Machine-learning estimates, not calculations

* R-3m Pt2Te3(0001) on P6/mmm TaB2(0001): ML-r2SCAN+rVV10 separation work 1.95 J m-2
* C15 LuIr₂(110)/orthorhombic ZnSiN₂(010): ML-r2SCAN+rVV10 (remark: this method failed a lab check: work of separation) separation work 2.51 J m-2
* Pm-3m NbO(100) on Pnnm CaCl2(010): ML-r2SCAN+rVV10 (remark: this method failed a lab check: work of separation) separation work 0.75 J m-2
* CsCl-type SmRh(100)/cubic KMgF₃(100): ML-r2SCAN+rVV10 (remark: this method failed a lab check: work of separation) separation work 0.92 J m-2